Surrogate-model predictions

Q: What does surrogate HSE06 give for the Ta_Hf-W_Hf associate in m-HfO₂?
A: The E_b (positive = bound) for (Ta_Hf-W_Hf)³⁺ formed from Ta_Hf¹⁺ + W_Hf²⁺ is -0.27 eV.